A fitted model's guesses (not first-principles results)

Task: estimate the ML-r²SCAN+rVV10 with HSE06 band edges result for Co(0001)/1L ZrNCl (remark: this method failed a lab check).
Answer: electron injection barrier 0.2 eV

Q: What does ML-HSE06+SOC give for the junction between Si0.34375Ge0.65625 and MgS (substrate: Si0.8125Ge0.1875(110)) (remark: this method failed a lab check)?
A: The conduction band offset Ec(second layer) − Ec(first layer) is 0.4 eV.

Q: What does ML-DFT (r2SCAN) give for the (122) surface of Zn5Cu6NiPt2 (space group Amm2)?
A: The E_vac − EF is 4.8 eV.

Task: estimate the ML-RPBE result for the (110) face of cubic Ga5 La3 O12 (space group Ia-3d).
Answer: H adsorption energy (RPBE) -0.6 eV

Task: estimate the ML-r²SCAN+rVV10 with HSE06 band edges result for the Sb(0001)/Sc2O3(110) interface.
Answer: electron injection barrier 3.2 eV

Q: What does ML-r²SCAN+rVV10 give for a-Ge0.5Si0.38Te0.12O2 (remark: a learned potential made the glass)?
A: The mass density is 3.4 g cm⁻³.

Q: What does ML-HSE06+SOC give for Hg0.25Zn0.625Mg0.125Se/CdS0.75Se0.125Te0.125 on InP(001) (remark: this method failed a lab check)?
A: The conduction band offset Ec(second layer) − Ec(first layer) is -0.1 eV.

Q: What does ML-DFT (r2SCAN) give for Ti as a dilute alloying solute in body-centered cubic W?
A: The solution energy relative to the elemental solute is -0.7 eV.

Q: What does ML-DFT (r2SCAN) give for rhombohedral Hg2 Ir2 Mg2 Sr1 (space group R-3m)?
A: The bulk modulus K is 72 GPa.

Task: estimate the ML-r²SCAN+rVV10 result for triclinic Ge3 S5 Sc2 Se10 Y4 (space group P-1) (remark: without LO-TO splitting).
Answer: ω_max(Γ) 389 cm^-1

Task: estimate the ML model of a learned potential result for a-Si0.14Te0.21Se0.65.
Answer: mass density 4.1 g cm⁻³

Q: What does ML-hybrid DFT (HSE06) give for LaY2ScO6 (space group I212121)?
A: The optical dielectric constant is 3.8.

Q: What does ML-r²SCAN with HSE06 band edges give for the PdH–Ge(110) interface (remark: this method failed a lab check)?
A: The electron injection barrier is 0.6 eV.

Q: What does ML-DFT (PBEsol) give for tetragonal B2 Co3 Fe1 Ge2 Sr1 (space group P4mm)?
A: The intrinsic resistivity at 300 K is 27 μΩ·cm.

Q: What does ML-HSE06+SOC give for the junction between In0.25Al0.5Ga0.25N and In0.25Al0.125Ga0.625N (substrate: Al0.375Ga0.625N(0001)) (remark: this method failed a lab check)?
A: The conduction band offset Ec(second layer) − Ec(first layer) is -0.4 eV.

Task: estimate the ML-r²SCAN+rVV10 result for a-W0.07Se0.93 (remark: a learned potential made the glass).
Answer: formation energy per atom 0.0 eV/atom